Values estimated by a neural network for materials that may not exist (not simulated directly)

With ML-r2SCAN shifted to the HSE06 gap+SOC, we obtain for La3O30Ra10Sb5Y2 (Cc) a birefringence at long wavelengths of 0.0112.